Source of all values: a machine-learned model estimating the named method's output, not calculations or measurements. Some random noise has been added.

Checked the ML-estimated HSE06 pairwise binding energy for Cr on the Al sublattice as a nearest neighbour of substitutional Mo on the Al site in AlN (P63mc) (remark: all defects neutral) and got 0.6 eV.
The pairing energy (isolated neutral defects minus neutral pair, positive if bound) for Sr on the Zr sublattice paired with one Sb atom in place of a host Zr atom at nearest-neighbour distance in ZrO2 (P21/c), according to ML-estimated HSE06, is 4.7 eV.
When a pair of adjacent defects in 3C-SiC comprising one Al atom in an interstitial position and one Nb atom in an interstitial position is treated with ML-estimated HSE06, the neutral-state binding energy is 1.65 eV.
System: a single S interstitial and a vacancy on the Cd sublattice on neighbouring sites in CdTe; functional: ML-estimated HSE06; pair stabilization energy (energy saved by combining two neutral defects into a neutral complex): 1.3 eV.
